# Surrogate-model predictions for materials that may not exist (not first-principles results)

[ML-r2SCAN meta-GGA] TaMnRuAl (F-43m): lead of parallel spins over the best other order = 5 meV per magnetic atom